Machine-learning estimates, not calculations

| Compound | Space group | System | Theory | Remark | Result |
|---|---|---|---|---|---|
| α-Al2O3 | R-3c | aluminum on the oxygen site next to a missing aluminum atom | ML-HSE06 | shallow levels aren't counted | 0/-2 transition level relative to the CBM (downward) 3.44 eV |
| polar orthorhombic HfO2 | - | Al substituting for Hf as a nearest neighbour of Ni at an interstitial site | estimated HSE06 | shallow levels aren't counted | (+1/0) level measured from the valence band maximum 2.63 eV |